Estimates for ideal, clean interfaces

formula, functional, remark, work of separation [J/m2]
TiIr₃(110) (Pm3̄m)/PdCu₃(100) (Pm3̄m) interface, surrogate r2SCAN+rVV10, -, 3.91
ErMg(100) (Pm3̄m)/NdMg₂(111) (Fd3̄m) interface, surrogate r2SCAN+rVV10, -, 1.97
Co₂MnSn(111) (Fm3̄m)/BaZrO₃(110) (Pm3̄m) interface, surrogate r2SCAN+rVV10, this method failed a lab check: work of separation, 1.83
P63mc ZnS(10-10) on C2/m AlNbO4(001), surrogate r2SCAN+rVV10, -, 0.55
Al-terminated Ta₂AlC(0001) (211 MAX type)–Os(0001) interface, surrogate r2SCAN+rVV10, "this method has passed no lab check, and failed one on pairs that react", 4.55
Pm-3m AuZn(110) on Cmcm ScSi(001), surrogate r2SCAN+rVV10, -, 2.42
ZrB₂(0001) (P6/mmm)/LaZn₅(0001) (P6/mmm) interface, surrogate r2SCAN+rVV10, -, 4.03
Sb(0001) (R3̄m)/Ni₃Sn₄(001) (C2/m) interface, surrogate r2SCAN+rVV10, -, 1.01